Estimates for ideal, clean interfaces

orthorhombic VB(010) covered by tetragonal SrNb4O6(001); ML-estimated r2SCAN+rVV10; interfacial work of separation: 4.3 J/m²
tetragonal Sr2TiO4(110) covered by cubic AlAs(110); ML-estimated r2SCAN+rVV10; interfacial work of separation: 1.22 J/m²
rhombohedral PdCoO2(0001) covered by hexagonal Zr3Al3C5(0001); ML-estimated r2SCAN+rVV10; interfacial work of separation: 5.45 J/m²
orthorhombic CuTe(001) covered by cubic BaMoO3(100); ML-estimated r2SCAN+rVV10; interfacial work of separation: 1.04 J/m²
SnSe(100) (Pnma) covered by cubic ThO2(111); ML-estimated r2SCAN+rVV10; interfacial work of separation: 0.46 J/m²
orthorhombic SrZrO3(010) covered by hexagonal MoN(10-10); ML-estimated r2SCAN+rVV10 (remark: this method failed a lab check: work of separation); interfacial work of separation: 2.37 J/m²
tetragonal Nb5Te4(110) covered by 3C-Ag(110); ML-estimated r2SCAN+rVV10; interfacial work of separation: 1.08 J/m²
rhombohedral Sb2TeSe2(0001) covered by cubic TmAu(111); ML-estimated r2SCAN+rVV10 (remark: this method failed a lab check: work of separation); interfacial work of separation: 1.84 J/m²
tetragonal Sn(101) covered by monoclinic NbSb2(10-1); ML-estimated r2SCAN+rVV10; interfacial work of separation: 0.94 J/m²
cubic ZrRu(100) covered by hexagonal WN(0001); ML-estimated r2SCAN+rVV10; interfacial work of separation: 5.88 J/m²
P63/mmc Mg(10-11) on P63/mmc Dy(0001); ML-estimated r2SCAN+rVV10; interfacial work of separation: 1.75 J/m²
cubic Ar(100) covered by cubic FeSi(110); ML-estimated r2SCAN+rVV10; interfacial work of separation: 0.18 J/m²
A15 W(110) covered by cubic TiN(100); ML-estimated r2SCAN+rVV10; interfacial work of separation: 2.75 J/m²
cubic YSb(100) covered by GdFeO3-type SrRuO3(010); ML-estimated r2SCAN+rVV10; interfacial work of separation: 2.63 J/m²
orthorhombic AuSn4(010) covered by orthorhombic CaAg(010); ML-estimated r2SCAN+rVV10; interfacial work of separation: 1.44 J/m²
P4/nmm ZrS(001) on P2/c InNbO4(010); ML-estimated r2SCAN+rVV10 (remark: this method failed a lab check: work of separation); interfacial work of separation: 1.39 J/m²
tetragonal SnO(001) covered by NaCl-type ThP(100); ML-estimated r2SCAN+rVV10 (remark: this method failed a lab check: work of separation); interfacial work of separation: 0.67 J/m²
tetragonal SrGa4(101) covered by hexagonal Zn(0001); ML-estimated r2SCAN+rVV10; interfacial work of separation: 1.25 J/m²
P63/mmc Ti2GaC(0001) on Fm-3m Ag(100); ML-estimated r2SCAN+rVV10; interfacial work of separation: 3.31 J/m²
cubic LiBr(110) covered by palmierite-type Sr3V2O8(01-12); ML-estimated r2SCAN+rVV10; interfacial work of separation: 0.88 J/m²
t-ZrO2(100) covered by orthorhombic PtGe2(110); ML-estimated r2SCAN+rVV10 (remark: this method failed a lab check: work of separation); interfacial work of separation: 0.84 J/m²
B2 LiTl(110) covered by bct In(001); ML-estimated r2SCAN+rVV10; interfacial work of separation: 1.08 J/m²
Im-3m Li(110) on Pca21 ZrO2(100); ML-estimated r2SCAN+rVV10 (remark: this method failed a lab check: work of separation); interfacial work of separation: 1.48 J/m²
hexagonal K3As(10-11) covered by hexagonal BaAg5(10-10); ML-estimated r2SCAN+rVV10 (remark: this method failed a lab check: work of separation); interfacial work of separation: 0.65 J/m²
4H SiC(10-10) covered by β-DyH2(110); ML-estimated r2SCAN+rVV10 (remark: this method failed a lab check: work of separation); interfacial work of separation: 2.32 J/m²
hexagonal Be(0001) covered by rhombohedral PdCoO2(01-12); ML-estimated r2SCAN+rVV10; interfacial work of separation: 2.79 J/m²
Si-terminated CoSi(111) covered by Ba(110); ML-estimated r2SCAN+rVV10 (remark: this method has passed no lab check, and failed one on pairs that react); interfacial work of separation: 2.5 J/m²
cubic ScB12(111) covered by trigonal Ti6O(10-10); ML-estimated r2SCAN+rVV10; interfacial work of separation: 7.23 J/m²
Fm-3m TaC(100) on P42/mnm MgF2(100); ML-estimated r2SCAN+rVV10 (remark: this method failed a lab check: work of separation); interfacial work of separation: 0.53 J/m²
tetragonal MoSi2(001) covered by cubic LaS(100); ML-estimated r2SCAN+rVV10; interfacial work of separation: 1.96 J/m²
orthorhombic Pd2B(110) covered by cubic Laves phase MgCu2(110); ML-estimated r2SCAN+rVV10; interfacial work of separation: 3.12 J/m²
hexagonal WN(10-10) covered by hexagonal NbN(10-10); ML-estimated r2SCAN+rVV10; interfacial work of separation: 2.85 J/m²